Surrogate-model predictions (not calculations).

When Ra2Zn15Te4Se12O3 (I4mm) is calculated with ML-r2SCAN+rVV10, the E is 64 GPa. When Gd3Sc3S6I4Br2 (Pmm2) is calculated with ML-r2SCAN, the r2SCAN band gap without spin-orbit coupling is 2.1 eV. We ran ML-r2SCAN on FrTaPdAu2F9 (R-3m) and found that its real part of the dielectric function at 633 nm is 3. When La2YTlGe2As3 (C2/m) is calculated with ML-optB86b-vdW, the Fermi-level density of states is 0.32 per eV per atom. We ran ML-r2SCAN+rVV10 on Sr-ended cubic perovskite-structured SrMoO3 (001) covered by Pt3Sn (111) (remark: this method failed a lab check) and found that its contact angle θ is 94 deg. When ScAl2Ru3 (Cmmm) is calculated with ML-r2SCAN, the degree of spin polarization of the current is 3 %. When BaPtN (P4/mmm) is calculated with ML-r2SCAN, the interband imaginary permittivity ε″ at 1.25 eV is 3.3. When YPd6Ge (P4/mmm) is calculated with ML-r2SCAN, the rms electron group velocity at EF is 5.5 ×10⁵ m/s.